Estimated by a model fitted to DFT

With ML-predicted r2SCAN+rVV10, we obtain for I4/mmm Ba2SnO4(001) on Pnma Sr2Ge(001) an ideal work of separation of 0.8 J m-2.
With ML-predicted r2SCAN+rVV10, we obtain for P6/mmm MgB2(10-11) on Pm-3m AuZn(111) an ideal work of separation of 2 J m-2.
Calculations on a β-ThCl4(101)/tetragonal GeO2(100) junction with ML-predicted r2SCAN+rVV10 yield an ideal work of separation of 0.3 J m-2.
Calculations on Pnma Pt2Ge3(100) on F-43m YNiBi(110) with ML-predicted r2SCAN+rVV10 (remark: this method failed a lab check: work of separation) yield an ideal work of separation of 2.3 J m-2.
Calculations on a rhombohedral La2GeI2(0001)/tetragonal Bi2O2Se(101) junction with ML-predicted r2SCAN+rVV10 yield an ideal work of separation of 0.3 J m-2.
Calculations on P63/mmc Be(0001) on P63/m Si3N4(0001) with ML-predicted r2SCAN+rVV10 (remark: this method failed a lab check: work of separation) yield an ideal work of separation of 2.3 J m-2.
With ML-predicted r2SCAN+rVV10, we obtain for an orthorhombic ZrSi(010)/tetragonal TaO2(100) junction an ideal work of separation of 1.4 J m-2.
Calculations on a zircon-type ZrSiO4(110)/cubic AlSb(100) junction with ML-predicted r2SCAN+rVV10 yield an ideal work of separation of 1 J m-2.